Estimated by a model fitted to DFT

According to surrogate r2SCAN+rVV10, HoRh(110) grown on MgCu<sub>2</sub>(111) has a work of separation W<sub>sep</sub> of 2.86 J m⁻². At the surrogate r2SCAN+rVV10 level, Pnma TiB(101) on I41/amd YSi2(101) shows a work of separation W<sub>sep</sub> of 3.87 J m⁻². According to surrogate r2SCAN+rVV10, P-421m BaSe3(101) on P-3m1 SrMg2As2(0001) has a work of separation W<sub>sep</sub> of 0.63 J m⁻². According to surrogate r2SCAN+rVV10, Pd<sub>2</sub>B(101) grown on Ti<sub>3</sub>Ge(101) has a work of separation W<sub>sep</sub> of 3.63 J m⁻².